Ga(010) on top of BN(110) (zinc blende type) was studied in ML-r2SCAN+rVV10 (remark: this method failed a lab check), where its work of interfacial separation per unit area equals 0.84 J/m^2. Pt(111) on Ti2N(110) (anti-rutile structure) was studied in ML-r2SCAN+rVV10 (remark: this method failed a lab check), where its work of interfacial separation per unit area equals 4.79 J/m^2. K(110) on top of orthorhombic perovskite-structured LaInO3(010) was studied in ML-r2SCAN+rVV10 (remark: this method failed a lab check), where its work of interfacial separation per unit area equals 1.63 J/m^2. Within ML-r2SCAN+rVV10, Y(0001) on top of TiSi2(111) (C54 type) (remark: this method failed a lab check) is found to have a work of interfacial separation per unit area of 3.08 J/m^2. Within ML-r2SCAN+rVV10, W(110) on C(001) (diamond structure) (remark: this method failed a lab check) is found to have a work of interfacial separation per unit area of 4.58 J/m^2. Within ML-r2SCAN+rVV10, Cu3Au(111) on top of β-YF3-structured YF3(111) (remark: this method failed a lab check) is found to have a work of interfacial separation per unit area of 0.53 J/m^2. Sc(0001) on top of Mg-terminated cubic perovskite-structured KMgF3(001) was studied in ML-r2SCAN+rVV10 (remark: this method failed a lab check), where its work of interfacial separation per unit area equals 0.83 J/m^2. Sb(0001) on top of zircon-structured HfSiO4(100) was studied in ML-r2SCAN+rVV10 (remark: this method failed a lab check), where its work of interfacial separation per unit area equals 0.35 J/m^2. Within ML-r2SCAN+rVV10, CuZn(110) on top of rutile-structured SnO2(110) (remark: this method failed a lab check) is found to have a work of interfacial separation per unit area of 1.53 J/m^2. Within ML-r2SCAN+rVV10, Tl(0001) on top of Ta-terminated aluminium diboride-structured TaB2(0001) (remark: this method failed a lab check) is found to have a work of interfacial separation per unit area of 2.37 J/m^2. Ni(111) on top of N-terminated ε-Fe2N-structured Ta2N(0001) was studied in ML-r2SCAN+rVV10 (remark: this method failed a lab check), where its work of interfacial separation per unit area equals 2.76 J/m^2. Al(111) on LaAlO3(10−10) (rhombohedral perovskite structure) was studied in ML-r2SCAN+rVV10 (remark: this method failed a lab check), where its work of interfacial separation per unit area equals 0.99 J/m^2.